Properties predicted by machine learning for real and hypothetical materials (not first-principles results).

We ran ML-r2SCAN on Ag3CaGa2 (P63/mmc, #194) and found that its daylight through a 10 nm film is 28.2 %.